ML estimates (not first-principles results).

With ML-r²SCAN, we obtain for tetragonal Mn3Fe4Co in I4/mmm a wavelength at the reflectance minimum of 469 nm.
Calculations on tetragonal ScCoCuOs2 in I-4m2 with ML-r²SCAN yield a wavelength at the reflectance minimum of 479 nm.